Surrogate-model predictions

{"compound": "HfSiO4", "space_group": "I4_1/amd", "system": "interstitial N (N_i) diffusion, zircon-type, singly negative", "method": "ML-HSE06 hybrid DFT", "migration barrier [eV]": 1.42}
{"compound": "Y3Al5O12", "space_group": "Ia-3d", "system": "interstitial B (B_i) diffusion, garnet, singly negative", "method": "ML-estimated HSE06 hybrid DFT", "migration barrier [eV]": 1.43}
{"compound": "GaN", "space_group": "P6_3mc", "system": "interstitial O (O_i) diffusion, wurtzite, doubly negative", "method": "ML-predicted HSE06 hybrid DFT", "migration barrier [eV]": 1.7}
{"compound": "Cu2O", "space_group": "Pn-3m", "system": "Cr migration by the interstitial mechanism, cuprite, charge +1", "method": "surrogate r2SCAN meta-GGA", "migration barrier [eV]": 0.5}